Estimates, from a fitted model

Columns: ML-estimated bandgap [eV]; ML-estimated thermal conductivity [W/(m K)]; ML-estimated formation enthalpy [eV/atom]; ML-estimated mean atomic volume [Å^3]; ML-estimated Debye temperature [K]
KMnCeO3: 2.32 2.3 -2.73 15.60 363
CuAgS4: 1.32 3.4 -0.13 18.37 289
BeGeS3: 3.22 4.8 -0.75 19.91 331
Ge3Bi2P6: 0.69 4.1 -0.08 21.9 247
Cs2SnI5.8Br0.2: 1.29 0.39 -1.08 44.2 99.5
Hg0.98Cd0.02AsSe3: 1.61 0.60 -0.17 26.0 154
Rh0.02In0.98Br3: 2.98 0.9 -1.06 30.7 136
ZnPbCl4: 4.63 0.62 -1.30 26.2 162
Al0.0115Ga0.5635Cu0.59Si0.42O2: 3.29 2.6 -2.13 12.56 395
BaCu0.5Ag1.5S2: 1.91 0.44 -1.05 22.4 215
CdInSbS: 0.74 3.4 -0.40 29.3 195
NbCu3Se0.3S3.7: 2.51 3.2 -0.70 20.4 289
Na0.53K0.47Ag2PS4: 2.87 0.41 -0.57 22.0 228
NaGa0.25In0.75Ge3S8: 2.90 1.0 -0.67 23.8 242
Cmcm KCaAsO4: 5.38 3.0 -2.41 15.20 402
LiGa0.17In0.83Te2: 1.78 2.4 -0.70 31.5 178